At the ML-r2SCAN+rVV10 level, glassy Si₀.₈₃P₀.₁₂Al₀.₀₅O₂.₀₄ (remark: a learned potential made the glass) shows a mass per unit volume of 2.26 g/cm^3.

At the ML-r²SCAN level, K25RbTeIr8O36 [Cm] shows a formation energy from the elements of -1.37 eV atom⁻¹.

According to ML-r2SCAN+rVV10, the interface between CuZn(110) and B-ended MgB₂(0001) (remark: this method failed a lab check) has an ideal work of separation (W_sep) of 3.67 J m⁻².

At the ML-r²SCAN level, the (110) surface of CaHf14MnAl11Ga7 [Fm-3m] shows a vacuum work function of 4.07 eV.

At the ML-r2SCAN+rVV10 with HSE06 band edges level, Fm-3m Co(111) on F-43m ScPtSb(110) (remark: this method failed a lab check) shows an n-type Schottky barrier height of 0.74 eV.

At the ML-r2SCAN+rVV10 level, amorphous zirconium-arsenic-tellurium (22 at.% Zr, 34 at.% As and 44 at.% Te) (remark: a learned potential made the glass) shows a mass per unit volume of 5.38 g/cm^3.

According to ML-r²SCAN, SrCa2MgTe2Ir [P21/m] has a formation energy from the elements of -1.15 eV atom⁻¹.

At the ML-r²SCAN level, SiO₂/HfO₂ (amorphous, oxide dipole layer with Nd/Mg = 75/25) (remark: a learned potential made the glass; this method failed a lab check; the HfO2 is largely crystalline) shows a V_th shift of -0.543 V.

At the ML-HSE06 on a learned potential's paths level, interstitial oxygen diffusion in TiSnO₄ [P422, #89] (path: the easiest) shows an E_m of 1.00 eV.

According to ML-r²SCAN, SiO₂/HfO₂ (amorphous, oxide dipole layer with La/Sc = 75/25) (remark: a learned potential made the glass; this method failed a lab check; the HfO2 is largely crystalline) has a V_th shift of -0.540 V.

According to ML-r2SCAN+rVV10, Na₂Sr₃Pr₄S₆O₄ [Imma, #74] (remark: 4f levels left out) has an estimated energy band gap of 2.51 eV.

According to ML-r²SCAN, BiCuGe₂Se₆ [R-3, #148] has an electronic dielectric permittivity ε_el (r2SCAN meta-GGA) of 9.7.